Calculated results with some random noise added

At the approximate DFT-HSE06 level, C vacancy in C [Fd-3m] shows an acceptor level (0/-1) above E_v of 1.75 eV.

According to approximate DFT-HSE06, a Ga–N defect pair (Ga_Al–N_i) in aluminium nitride has a donor level (+1/0) above E_v of 2.36 eV.

At the approximate DFT-HSE06 level, a N–Ta defect pair (N_O–Ta_Hf) in ferroelectric orthorhombic hafnium dioxide (remark: some electrons of N_O–Ta_Hf(-4) may be the host's own; some electrons of N_O–Ta_Hf(-5) may be the host's own; N_O–Ta_Hf(-5) may not be converged) shows a transition level (-4/-5) above E_v of 5.75 eV.

At the approximate DFT-HSE06 level, a substitutional Y impurity at the Ca site (Y_Ca) in alpha-calcium difluoride (remark: the host may rearrange around Y_Ca(-1)) shows a transition level (+1/-1) above E_v of 8.39 eV.